Estimated by a model fitted to DFT

| Crystal | Space group | System | Method | E_bind ((Y_Hf–Fe_i) (q = -2) from Y_Hf (q = -1) + Fe_i (q = -1), energy released on pairing) [eV] |
|---|---|---|---|---|
| monoclinic HfO2 | P21/c | Y on Hf's site next to interstitial Fe | ML-HSE06 | 0.05 |